Machine-learning estimates, not calculations

Compound, Symmetry, Case, Theory, Remark, Result
monoclinic HfO2, #14, N dopant on an O site adjacent to an interstitial vanadium atom, ML-predicted HSE06, shallow levels aren't counted, (5+/4+) CTL above the VBM 0.82 eV
4H-SiC, -, Au_Si-P_C complex, ML-predicted HSE06, shallow levels aren't counted, transition level above valence band (-1/-2) 2.39 eV
InGaZnO4, P2/m, "Sb on the Ga site paired with W at an In site, an ordered alloy", estimated HSE06, shallow levels aren't counted, ε(+5/+4) − E_V 1.52 eV
α-quartz SiO2, P3221, P on Si's site next to interstitial Na, surrogate HSE06, shallow levels aren't counted, energy of the +2/0 transition above the valence band top 4.39 eV
bulk hexagonal BN, -, substitutional Cl on the N site immediately neighbouring Ta occupying one B site, ML-HSE06, shallow levels aren't counted, energy of the -1/-2 transition above the valence band top 5.45 eV
diamond cubic Si, Fd-3m, "interstitial Na next to interstitial vanadium (V, which isn't a vacancy)", surrogate DFT-HSE06, shallow levels aren't counted, (+/2+) charge transition level above the VBM 0.57 eV
diamond-cubic Ge, -, H interstitial beside a Cr interstitial, ML-HSE06, shallow levels aren't counted, transition level above valence band (+1/0) 0.43 eV
wurtzite ZnO, -, complex of a C atom occupying a Zn site and a P atom occupying an O site, ML-predicted HSE06, shallow levels aren't counted, "+2/+1 level, VBM-referenced 0.47 eV"
alpha-Al2O3, R-3c, interstitial Cu immediately neighbouring Hf on the Al sublattice, ML-estimated HSE06, shallow levels aren't counted, thermodynamic -1/-2 level above the valence band 7.72 eV
alpha-GaN, -, first-neighbour pair formed by interstitial C and Mg substituting for Ga, ML-estimated HSE06, shallow levels aren't counted, +1/0 charge-state transition energy above the VBM 1.69 eV
2H-MoS2, P63/mmc, Zr on the Mo sublattice directly beside Al at a site normally held by Mo, surrogate HSE06, shallow levels aren't counted, ε(-2/-3) referenced to the valence band edge 0.58 eV
HfZrO4, Pc, "Re_Zr substitutional defect paired with the F_i defect at nearest-neighbour distance, an ordered alloy", ML-predicted HSE06, shallow levels aren't counted, +2/+1 level relative to the VBM 2.6 eV
zinc-blende GaAs, -, Zn at a Ga site beside K substituting for Ga, estimated HSE06, shallow levels aren't counted, ε(-1/-2) − E_V 0.72 eV
monoclinic ZrO2, -, Be on Zr's site next to Sn on Zr's site, surrogate HSE06, shallow levels aren't counted, transition level above valence band (0/-2) 1.49 eV
rock-salt MgO, -, nearest-neighbour pair of the Ag_Mg substitutional defect and B at a site normally held by Mg, ML-HSE06, shallow levels aren't counted, "+1/0 level, VBM-referenced 1.94 eV"
quartz-type GeO2, -, nearest-neighbor pair of Y in place of one Ge atom and a C_Ge substitution, surrogate HSE06, shallow levels aren't counted, thermodynamic +1/0 level above the valence band 1.28 eV
β-Ga2O3, C2/m, La_Ga substitution next to Lu replacing a Ga atom, estimated HSE06, shallow levels aren't counted, +1/0 level relative to the VBM 0.59 eV
wurtzite AlN, -, nearest-neighbor pair of a S_N substitution and As on the N site, estimated HSE06, shallow levels aren't counted, transition level above valence band (+3/+2) 0.33 eV
zinc-blende InP, -, Mn on In's site next to N on P's site, ML-predicted HSE06, shallow levels aren't counted, transition level for 0/-1 relative to the VBM 0.49 eV
CuAu-type InGaAs2, -, "oxygen on the arsenic site next to a beryllium interstitial, an ordered alloy", estimated HSE06, shallow levels aren't counted, energy of the +3/+2 transition above the valence band top 0.12 eV
wurtzite BeO, P63mc, nearest-neighbor pair of a Zr_Be substitution and phosphorus in place of one oxygen atom, estimated HSE06, shallow levels aren't counted, transition level above valence band (+5/+4) 0.38 eV
2H-WS2, -, nearest-neighbor pair of a Cu interstitial and a Ti atom occupying a W site, estimated HSE06, shallow levels aren't counted, 0/-1 ionization level above the VBM 0.18 eV
zinc-blende ZnSe, F-43m, iron atom occupying a zinc site paired with a cobalt atom at an interstitial site, ML-predicted HSE06, shallow levels aren't counted, transition level for +1/0 relative to the VBM 2.31 eV
zinc-blende GaP, F-43m, C on Ga's site next to Li on Ga's site, estimated HSE06, shallow levels aren't counted, ε(0/-1) above the valence band maximum 0.37 eV